# Learned estimates of DFT results for known or invented materials

Formula & Symmetry & System & Theory & Remark & Result \\
\hline
LaYAlAgTe5 & Pmm2 & (010) surface & ML-r2SCAN+rVV10 & - & IP 5.24 eV \\
Nb$_3$Ir/SiO$_2$ interface & - & - & ML-r2SCAN & a learned potential made the glass; this method failed a lab check & Φ$_m$,eff 3.98 eV \\
monoclinic dysprosium niobate & C2/m, monoclinic & dysprosium diffusion via vacancies, ion charge: 3, path: the easiest & ML-HSE06 on a learned potential's paths & - & E$_{mig}$ 2.17 eV \\
interface of AlSb$_{0.5625}$P$_{0.4375}$ with Al$_{0.6875}$Ga$_{0.3125}$As$_{0.6875}$Sb$_{0.3125}$ on InAs(001) & - & - & ML-HSE06 + spin-orbit coupling & this method failed a lab check & conduction band offset (Al$_{0.6875}$Ga$_{0.3125}$As$_{0.6875}$Sb$_{0.3125}$ relative to AlP$_{0.4375}$Sb$_{0.5625}$) 0.15 eV \\
trigonal strontium indium sulfide & P31m, trigonal & - & ML-DD-r2SCANH with spin-orbit coupling & - & estimated band gap 2.48 eV \\
orthorhombic barium palladium antimonide Ba$_3$Pd$_4$Sb$_4$ & Pmmm, orthorhombic & - & ML-r2SCAN & - & free-carrier plasma frequency 2.97 eV \\
tetragonal AgCuZnSnTe$_4$ & I$\bar{4}$, tetragonal & Tm$_\text{Zn}$ & ML-HSE06 & further charges may be stable; 4f levels left out & (+1/0) thermodynamic transition level above the valence band edge 0.45 eV \\
orthorhombic SrWON$_2$(110) surface & Pmc2$_1$, orthorhombic & from the bulk band edges & ML-r2SCAN & - & IP 5.48 eV \\